{"formula": "CaAu12(213) slab", "sg": "I4/mmm", "xc": "ML-r²SCAN", "WF [eV]": 4.8}
{"formula": "Zr6CuZn", "sg": "Pm-3", "xc": "ML-r²SCAN", "predicted bandgap energy [eV]": 0.0}
{"formula": "Er4ZrIn2Au3", "sg": "P4/mbm", "xc": "ML-LDA", "E_f [eV atom⁻¹]": -0.7}
{"formula": "MnHf2N5", "sg": "Cmcm", "xc": "ML-HSE06", "predicted bandgap energy [eV]": 0.7}
{"formula": "silicon nitride(0001) slab", "sg": "R-3", "xc": "ML-r²SCAN", "IP [eV]": 6.1}
{"formula": "GaAu4Zn8", "sg": "Pmm2", "xc": "ML-r²SCAN", "intraband plasma frequency [eV]": 6.0}
{"formula": "TcFe2", "sg": "Aem2", "xc": "ML-r²SCAN", "intraband plasma frequency [eV]": 3.0}
{"formula": "a-Sc0.8Zr0.2O1.6/4H-SiC", "xc": "ML-r²SCAN with hybrid band edges", "remark": "a learned potential made the glass; this method failed a lab check", "conduction band offset (CBO, Sc0.8Zr0.2O1.6 relative to 4H-SiC) [eV]": 0.5}
{"formula": "Ca-terminated orthorhombic perovskite-type CaSnO3(010) with a NiAl(110) overlayer", "xc": "ML-r²SCAN+rVV10", "remark": "this method failed a lab check", "reversible work per unit area to separate the interface into two free surfaces [J m⁻²]": 1.1}
{"formula": "SnMnBiF", "sg": "P4/nmm", "xc": "ML-r²SCAN", "B0 [GPa]": 38}
{"formula": "Sr2Cr2WF12(001) slab", "sg": "P-1", "case": "from the bulk band edges", "xc": "ML-r²SCAN+U", "IP [eV]": 4.9}
{"formula": "La2Ta3O8S2", "sg": "Pnnm", "case": "substitutional Cl on the O site (ClO)", "xc": "ML-HSE06", "remark": "further charges may be stable", "donor level (0/+1) above Ev [eV]": 1.0}
{"formula": "C2HAl3", "sg": "Cmc21", "xc": "ML-r²SCAN", "shear modulus of elasticity [GPa]": 88}
{"formula": "hafnium yttrium oxide glass (Hf0.84Y0.16O1.92)", "xc": "ML-r²SCAN+rVV10", "remark": "a learned potential made the glass", "Young's modulus of elasticity [GPa]": 145}
{"formula": "hafnium yttrium oxide glass (Hf0.89Y0.11O1.945)", "xc": "ML-r²SCAN+rVV10", "remark": "a learned potential made the glass", "Young's modulus of elasticity [GPa]": 147}
{"formula": "rhombohedral perovskite-type LaAlO3(11−20) with an Au(111) overlayer", "xc": "ML-r²SCAN+rVV10 with HSE06 band edges", "electron barrier height [eV]": 2.1}